Task: estimate the ML-HSEsol result for Tl₈Ag₈Bi₇InCl₄₀ (space group P1̄).
Answer: estimated band gap 3.29 eV

Q: What does ML-HSE06 give for KPd₂Se₃ (space group P2₁/m)?
A: The estimated band gap is 1.13 eV.

Task: estimate the ML-HSE06 result for LiY(CO₃)₂ (space group C2/c).
Answer: estimated band gap 6.73 eV

Q: What does ML-HSE06 give for SeICl (space group Pna2₁)?
A: The estimated band gap is 2.02 eV.

Q: What does ML-HSE06 give for Ti₂VSb (space group Ama2)?
A: The estimated band gap is 0.00 eV.

Q: What does ML-DD-r²SCANH with spin-orbit coupling give for NaY(SO₃)₂ (space group Pna2₁)?
A: The estimated band gap is 8.14 eV.

Q: What does ML-HSE06 give for Sr₃Cu₂Ir₂O₁₂ (space group P1)?
A: The estimated band gap is 0.84 eV.

Q: What does ML-G0W0 with spin-orbit coupling give for ZnSnAsP (space group Cc)?
A: The estimated band gap is 1.13 eV.